bcc Na(110)/CaAl2As2(11-20) [R-3m] Schottky contact by ML-r2SCAN+rVV10 with HSE06 band edges (remark: this method failed a lab check) -> n-SBH 0.68 eV
hexagonal Hf2S(10-10)/hexagonal AlN(11-20) Schottky contact by ML-r2SCAN+rVV10 with HSE06 band edges (remark: this method failed a lab check) -> n-SBH 2.53 eV